Estimated by a model fitted to DFT

{"compound": "cubic BeS(111)A with a hexagonal Zr3Al3C5(0001) overlayer", "method": "ML-estimated r²SCAN+rVV10", "remark": "this method failed a lab check: work of separation", "ideal work of separation [J/m^2]": 2.36}
{"compound": "Fm-3m ZrN(100) on Pnma SnS(100)", "method": "ML-estimated r²SCAN+rVV10", "remark": "this method failed a lab check: work of separation", "ideal work of separation [J/m^2]": 0.93}
{"compound": "Imm2 Cu2GeTe3(121) on P6/mmm NdGa2(0001)", "method": "ML-estimated r²SCAN+rVV10", "ideal work of separation [J/m^2]": 2.16}
{"compound": "hexagonal LaZn5(10-10) with a cubic CoSi(111) overlayer", "method": "ML-estimated r²SCAN+rVV10", "ideal work of separation [J/m^2]": 3.09}
{"compound": "orthorhombic CuSbS2(001) with a cubic Ar(100) overlayer", "method": "ML-estimated r²SCAN+rVV10", "ideal work of separation [J/m^2]": 0.14}
{"compound": "Ce(001) on MgTiO3(10−14) (ilmenite structure)", "method": "ML-estimated r²SCAN+rVV10", "remark": "this method failed a lab check: a work of adhesion's change between two substrates", "ideal work of separation [J/m^2]": 1.69}
{"compound": "rhombohedral RbLuO2(0001) with a hexagonal PtSb(10-10) overlayer", "method": "ML-estimated r²SCAN+rVV10", "remark": "this method failed a lab check: work of separation", "ideal work of separation [J/m^2]": 0.55}
{"compound": "monoclinic BaBiO3(001) with a bcc Mo(100) overlayer", "method": "ML-estimated r²SCAN+rVV10", "remark": "this method failed a lab check: work of separation", "ideal work of separation [J/m^2]": 3.32}
{"compound": "cubic CoSi2(111) with a Td-TaIrTe4(001) overlayer", "method": "ML-estimated r²SCAN+rVV10", "ideal work of separation [J/m^2]": 0.6}
{"compound": "Pm-3m AuZn(110) on Cmc21 Cs2Se3(010)", "method": "ML-estimated r²SCAN+rVV10", "remark": "this method failed a lab check: work of separation", "ideal work of separation [J/m^2]": 0.52}
{"compound": "monoclinic CaGa4O7(100) with a zircon-type TaBO4(110) overlayer", "method": "ML-estimated r²SCAN+rVV10", "ideal work of separation [J/m^2]": 1.78}
{"compound": "cubic TbHg(100) with a tetragonal TiAl3(101) overlayer", "method": "ML-estimated r²SCAN+rVV10", "ideal work of separation [J/m^2]": 2.95}